Compound & Symmetry & Method & Largest phonon band gap [cm^-1] \\
\hline
Sr2LiTl3BiF14 & C2/c & ML-r²SCAN & 8 \\
Dy3AsC & Pm-3m & ML-r²SCAN & 165 \\
SnGeSe2 & Pmm2 & ML-r2SCAN+rVV10 & 3 \\
Ba2CuO2S & P4/mmm & ML-r²SCAN & 0 \\
Nd2GeO4(CO3) & P-1 & ML-r²SCAN & 329 \\
BaZn2Si2 & P4/nmm & ML-r²SCAN & 27 \\
Dy2W3S12 & C2/c & ML-r²SCAN & 69 \\
Ti2Pt2PSb & I-42d & ML-r²SCAN & 29 \\
C9H7NO4Zn & C2/c & ML-r2SCAN+rVV10 & 1460 \\
SbTeI & C2/m & ML-r2SCAN+rVV10 & 10 \\
Li3Ca2TaO6 & C2/m & ML-r²SCAN & 20 \\
Hg3MnF8 & Cm & ML-r2SCAN+U & 22 \\
CuNiMoO4 & P4_122 & ML-r2SCAN+U & 39 \\
Sc3AlC & Pm-3m & ML-r²SCAN & 72 \\
K2AuAsO4 & P2_1/m & ML-r2SCAN+rVV10 & 218 \\
Al4Zn4In3GaTe4Se12 & P1 & ML-r2SCAN+rVV10 & 69 \\
sodium tetrahydroxyborate (NaB(OH)4) & P2_12_12_1 & ML-r²SCAN & 1688 \\
Li2CoC8N4 & P6_3/mmc & ML-r2SCAN+rVV10 & 1255 \\
Mg2HfO4 & C2/m & ML-r²SCAN & 4 \\
KScH16C12N6 & P-1 & ML-r2SCAN+rVV10 & 1307 \\
RbBiSe2 & R-3m & ML-r2SCAN+rVV10 & 0 \\
La3TlVSe7 & P6_3 & ML-r2SCAN+rVV10 & 21 \\
Cs8K8BaGe7S16 & Pnma & ML-r²SCAN & 73 \\
Ra2CaZn4TeSe7 & P-3m1 & ML-r2SCAN+rVV10 & 10 \\